Machine-learning estimates, not calculations

estimated r2SCAN+rVV10 gives the Pnma SrGd2O4(001)/F-43m cadmium selenide (110) interface a work of separation of 0.5 J/m².
estimated r2SCAN+rVV10 predicts that the Pm-3m SrMg(100)/Fm-3m strontium chloride (111) interface (remark: this method failed a lab check: work of separation) has a work of separation of 0.32 J/m².
estimated r2SCAN+rVV10 predicts that the C2/m Sr2Ru3O10(10-1)/Fm-3m barium magnesium tungstate (100) interface (remark: this method failed a lab check: work of separation) has a work of separation of 1.5 J/m².
estimated r2SCAN+rVV10 predicts that the Fm-3m lanthanum monotelluride (100)/I41md niobium arsenide (101) interface has a work of separation of 1.99 J/m².
estimated r2SCAN+rVV10 predicts that the Fm-3m diiridium phosphide (100)/C2/m CuAl(001) interface has a work of separation of 5.9 J/m².
estimated r2SCAN+rVV10 gives the Pm-3m SmRh(111)/Immm Ti3B4(001) interface a work of separation of 3.4 J/m².
estimated r2SCAN+rVV10 predicts that nickel(001) on top of sodium tantalate (001) (orthorhombic perovskite structure) (remark: this method failed a lab check: a work of adhesion's change between two substrates) has a work of separation of 1.37 J/m².
estimated r2SCAN+rVV10 predicts that the P63mc beryllium oxide (0001)A/C2/c CaGa4O7(100) interface has a work of separation of 2.3 J/m².
estimated r2SCAN+rVV10 predicts that the P-3m1 Sb2Te(0001)/F-43m boron nitride (100) interface (remark: this method failed a lab check: work of separation) has a work of separation of 0.59 J/m².
estimated r2SCAN+rVV10 predicts that Ibam SiSe2(010) on Fd-3m ZnCr2O4(100) has a work of separation of 0.73 J/m².
estimated r2SCAN+rVV10 gives the Fd-3m YPt2(111)/Pnma lanthanum gallate (110) interface (remark: this method failed a lab check: work of separation) a work of separation of 2.09 J/m².
estimated r2SCAN+rVV10 gives the Fd-3m YIr2(100)/P6/mmm YCo5(10-10) interface a work of separation of 4.02 J/m².
estimated r2SCAN+rVV10 gives the P6/mmm hafnium diboride (10-11)/Fm-3m palladium(100) interface a work of separation of 4.38 J/m².
estimated r2SCAN+rVV10 predicts that Pnma MgB4(001) on Pbcn AlTaO4(001) has a work of separation of 1.39 J/m².
estimated r2SCAN+rVV10 gives Bi(0001) on V-ended V3Si(001) (A15 structure) (remark: this method has passed no lab check, and failed one on pairs that react) a work of separation of 1.78 J/m².
estimated r2SCAN+rVV10 predicts that the P-3m1 zirconium ditelluride (0001)/P21/m molybdenum ditelluride (001) interface has a work of separation of 0.3 J/m².
estimated r2SCAN+rVV10 predicts that Fm-3m Au(111) on C2/c Bi2Se3O10(110) (remark: this method failed a lab check: work of separation) has a work of separation of 0.43 J/m².
estimated r2SCAN+rVV10 predicts that the Cmcm zirconium digermanide (010)/C2/m Ni3Sn4(20-1) interface has a work of separation of 2.47 J/m².
estimated r2SCAN+rVV10 predicts that R3m RbIO3(11-20) on I4/mmm Pr2O2Te(103) has a work of separation of 0.78 J/m².
estimated r2SCAN+rVV10 predicts that F-43m BP(110) on Pnma Ca2Ge(100) has a work of separation of 1.11 J/m².
estimated r2SCAN+rVV10 gives the Fd-3m YPt2(111)/P63/mmc AlTi4N3(0001) interface a work of separation of 4.78 J/m².
estimated r2SCAN+rVV10 gives C2/m TaSb2(20-1) on R-3m LiPb(11-20) a work of separation of 0.95 J/m².
estimated r2SCAN+rVV10 gives Pm-3m LiTl(100) on P4/nmm TaMoN(001) a work of separation of 1.35 J/m².
estimated r2SCAN+rVV10 gives the Pm-3m BaNbO3(100)/P6222 tantalum digermanide (10-10) interface a work of separation of 2.04 J/m².